Mo2TcSe4 (molybdenum technetium selenide) (space group No. 2), missing selenium atom, in the growth that favours it most / ML-r²SCAN+rVV10 with HSE06 band edges (remark: further charges may be stable) / energy of defect formation with the Fermi level at the gap centre 1.9 eV
ordered Mg0.5Cd0.5SiP2 (space group No. 82), lithium on the cadmium site, in the growth that favours it most / ML-r²SCAN with HSE06 band edges (remark: further charges may be stable) / energy of defect formation with the Fermi level at the gap centre 0.5 eV
Al6Ge5 (aluminum germanide) (space group No. 167), gallium on the germanium site, in the growth that favours it most / ML-r²SCAN with HSE06 band edges (remark: further charges may be stable) / energy of defect formation with the Fermi level at the gap centre 0.2 eV
BeIn2S4 (beryllium indium sulfide) (space group No. 62), sulfur-on-indium antisite, in the growth that favours it most / ML-r²SCAN with HSE06 band edges (remark: further charges may be stable) / energy of defect formation with the Fermi level at the gap centre 2.1 eV
Ba2GeO4 (space group No. 14), potassium on the barium site, in the growth that favours it most / ML-r²SCAN with HSE06 band edges (remark: further charges may be stable) / energy of defect formation with the Fermi level at the gap centre -0.7 eV
Sn(CO3)2 (space group No. 14), missing oxygen atom, in the growth that favours it most / ML-r²SCAN with HSE06 band edges (remark: further charges may be stable) / energy of defect formation with the Fermi level at the gap centre 2.0 eV
YHfMnCu3SnS8 (space group P-1), Li on Mn's site, in the growth that favours it most / ML-r²SCAN with HSE06 band edges (remark: further charges may be stable) / energy of defect formation with the Fermi level at the gap centre 0.0 eV
chalcopyrite BeGeAs2, arsenic self-interstitial, in the growth that favours it most / ML-r²SCAN with HSE06 band edges (remark: further charges may be stable) / energy of defect formation with the Fermi level at the gap centre 3.9 eV
MgGeAs2 (space group No. 122), zinc on the germanium site / an ML model of the study of a defect (r²SCAN, against HSE06's band edges) (remark: further charges may be stable) / defect formation energy for a midgap Fermi level, minimized over the allowed atomic chemical potentials 1.1 eV
MgSb2Se4 (space group No. 62), missing magnesium atom, in the growth that favours it most / ML-r²SCAN with HSE06 band edges (remark: further charges may be stable) / energy of defect formation with the Fermi level at the gap centre 0.2 eV
K2WS4 (potassium tungsten sulfide) (space group No. 111), hafnium on the tungsten site, in the growth that favours it most / ML-r²SCAN+rVV10 with HSE06 band edges (remark: further charges may be stable) / energy of defect formation with the Fermi level at the gap centre 1.8 eV
K2AgNbS4 (space group Fddd), Mg on S's site, in the growth that favours it most / ML-r²SCAN+rVV10 with HSE06 band edges (remark: further charges may be stable) / energy of defect formation with the Fermi level at the gap centre 4.3 eV
Sr2IrSbO6 (space group No. 14), oxygen self-interstitial, in the growth that favours it most / ML-r²SCAN with HSE06 band edges (remark: further charges may be stable) / energy of defect formation with the Fermi level at the gap centre 2.3 eV
Sc3InTe6 (scandium indium telluride) (space group No. 36), zirconium on the scandium site, in the growth that favours it most / ML-r²SCAN+rVV10 with HSE06 band edges (remark: further charges may be stable) / energy of defect formation with the Fermi level at the gap centre 0.3 eV
LiCd2AlTe4 (space group P1), Al on Cd's site, in the growth that favours it most / ML-r²SCAN+rVV10 with HSE06 band edges (remark: further charges may be stable) / energy of defect formation with the Fermi level at the gap centre 0.2 eV
Cu5SiAsS7 (space group P21), S vacancy, in the growth that favours it most / ML-r²SCAN+rVV10 with HSE06 band edges (remark: further charges may be stable) / energy of defect formation with the Fermi level at the gap centre 1.2 eV